README: all listed values are machine-learned estimates of what the stated method would give and should not be cited as calculations or measurements. Some random noise has been added.

ML-estimated r2SCAN | the Nb/Si(110) interface with interstitial C (remark: an idealized interface) | interface segregation energy | -1.3 eV
ML-estimated r2SCAN | the Ru interstitial at the junction of amorphous SiO1.22N0.52 and Si(001) (remark: an idealized interface; a learned potential made the glass) | bulk-to-interface segregation energy | -0.59 eV
ML-estimated r2SCAN puts the interfacial segregation energy for substitutional Mg on the Si site sitting between the CuAl2 film and the Si(001) surface (remark: an idealized interface) at -2.7 eV.
The ML-estimated r2SCAN prediction for the segregation energy per atom (most stable interface position minus a position inside the semiconductor) of the ZrMo2/Si(001) heterointerface hosting the Fe interstitial (remark: an idealized interface) is -2.4 eV.
If ML-estimated r2SCAN is used for a substitutional As atom at the buried interface of amorphous Lu0.8Nb0.2O1.7-covered Ge(001) (remark: an idealized interface; a learned potential made the glass), the resulting bulk-to-interface segregation energy is about -0.2 eV.
